# Approximate values from a learned model for real and hypothetical materials

| Compound | Theory | Remark | Static relative permittivity |
|---|---|---|---|
| amorphous In2O3-ZnO-Ga2O3-Al2O3 (molar ratio 68.8:21.4:5.4:4.5) | ML-r2SCAN | a learned potential made the glass | 15.3 |
| amorphous TiO2-SiO2 (molar ratio 65:35) | ML-r2SCAN | a learned potential made the glass | 13.7 |
| amorphous C94Ta6 oxide | ML-r2SCAN | a learned potential made the glass | 5.67 |
| amorphous Ni92Zr8 oxide | ML-r2SCAN | a learned potential made the glass | 13.6 |